Surrogate-model predictions

Crystal & Method & Remark & Work of separation [J/m²] \\
\hline
film of PtGeSe(010) (Pca2₁) on BiOCl(001) (P4/nmm) & estimated r²SCAN+rVV10 & - & 0.24 \\
film of YSi(001) (Cmcm) on Cu(111) (Fm-3m) & estimated r²SCAN+rVV10 & - & 2.29 \\
film of PtSn(10-10) (P6₃/mmc) on TiGa₃(101) (I4/mmm) & estimated r²SCAN+rVV10 & - & 2.02 \\
W₂C(111)/Bi(0001) interface & estimated r²SCAN+rVV10 & this method has passed no lab check, and failed one on pairs that react & 1.92 \\
film of YNiBi(100) (F-43m) on ScAuSn(100) (F-43m) & estimated r²SCAN+rVV10 & - & 3.05 \\
film of V₂AlC(0001) (P6₃/mmc) on BaGeF₆(01-12) (R-3m) & estimated r²SCAN+rVV10 & this method failed a lab check: work of separation & 1.3 \\
film of Zr₂InN(0001) (P6₃/mmc) on V₈N(100) (P4₂/mnm) & estimated r²SCAN+rVV10 & - & 4.48 \\
film of Ta₂B(001) (I4/mcm) on Sr₂TiO₄(001) (I4/mmm) & estimated r²SCAN+rVV10 & this method failed a lab check: work of separation & 1.51 \\
film of CrO₂(100) (P4₂/mnm) on ZrO₂(001) (P4₂/nmc) & estimated r²SCAN+rVV10 & this method failed a lab check: work of separation & 2.05 \\
P63/mmc Be(10-10) on Fm-3m BaTe(100) & estimated r²SCAN+rVV10 & this method failed a lab check: work of separation & 0.81 \\
Pm-3m TmMg(110) on P63/mmc Tl(0001) & estimated r²SCAN+rVV10 & - & 1.72 \\
film of PdS₂(001) (Pbca) on CaS(100) (Fm-3m) & estimated r²SCAN+rVV10 & - & 0.61 \\
I-43d Y2C3(110) on F-43m ZnSe(110) & estimated r²SCAN+rVV10 & this method failed a lab check: work of separation & 1.67 \\
film of ZrC(100) (Fm-3m) on Cr₅B₃(001) (I4/mcm) & estimated r²SCAN+rVV10 & - & 4.38 \\
film of MgAg(110) (Pm-3m) on Ti₃Se₄(10-10) (P6₃/m) & estimated r²SCAN+rVV10 & - & 1.06 \\
film of NdTe(100) (Fm-3m) on Nb₃Ge(100) (Pm-3n) & estimated r²SCAN+rVV10 & - & 1.89 \\